Surrogate-model predictions

Crystal & Functional & Remark & Result \\
\hline
cubic V$_3$Sn(100) grown on rhombohedral Ga$_2$O$_3$(10$\bar{1}$1) & surrogate r2SCAN+rVV10 & this method failed a lab check: work of separation & work of separation per unit area 3.14 J/m^2 \\
cubic CaO(100) grown on tetragonal HgCdTe$_2$(001) [zincblende (100)] & surrogate r2SCAN+rVV10 & - & work of separation per unit area 0.44 J/m^2 \\
cubic SnTe(100) grown on hexagonal BeO(11$\bar{2}$0) & surrogate r2SCAN+rVV10 & - & work of separation per unit area 0.31 J/m^2 \\
Pm-3m NdZn(111) on Fm-3m Cu(110) & surrogate r2SCAN+rVV10 & - & work of separation per unit area 2.76 J/m^2 \\
P4/mbm Mo3B2(201) on Pm-3n Mo3Ge(110) & surrogate r2SCAN+rVV10 & - & work of separation per unit area 4.82 J/m^2 \\
tetragonal InBi(001) grown on InSe(0001) (P$\bar{6}$m2) & surrogate r2SCAN+rVV10 & this method failed a lab check: work of separation & work of separation per unit area 0.24 J/m^2 \\
CsCl-type PrCd(110) grown on trigonal Er$_2$O$_2$Se(01$\bar{1}$1) & surrogate r2SCAN+rVV10 & this method failed a lab check: work of separation & work of separation per unit area 1.29 J/m^2 \\
bcc V(100) grown on rhombohedral LaAlO$_3$(01$\bar{1}$2) & surrogate r2SCAN+rVV10 & this method failed a lab check: work of separation & work of separation per unit area 1.7 J/m^2 \\
orthorhombic Na$_2$S$_5$(110) grown on cubic BP(110) & surrogate r2SCAN+rVV10 & - & work of separation per unit area 0.34 J/m^2 \\
Fm-3m Au(110) on Fdd2 Y3Ge5(010) & surrogate r2SCAN+rVV10 & - & work of separation per unit area 2.44 J/m^2 \\
interface between Ni(001) and Ga$_2$O$_3$(0001) (corundum type) & surrogate r2SCAN+rVV10 & this method failed a lab check: a work of adhesion's change between two substrates & interface separation energy 1.85 J/m^2 \\
face-centered cubic Ag(111) grown on orthorhombic InOF(100) & surrogate r2SCAN+rVV10 & this method failed a lab check: work of separation & work of separation per unit area 1.11 J/m^2 \\
Fm-3m CsH(100) on R-3m Sb2Te3(0001) & surrogate r2SCAN+rVV10 & - & work of separation per unit area 0.26 J/m^2 \\
F-43m BeSe(110) on Fd-3m Ca2Ta2O7(110) & surrogate r2SCAN+rVV10 & - & work of separation per unit area 0.99 J/m^2 \\
perovskite KMgH$_3$(110) grown on rhombohedral MoS$_2$(0001) & surrogate r2SCAN+rVV10 & - & work of separation per unit area 0.26 J/m^2 \\
hexagonal MoC(10$\bar{1}$1) grown on fcc Pd(100) & surrogate r2SCAN+rVV10 & - & work of separation per unit area 4.42 J/m^2 \\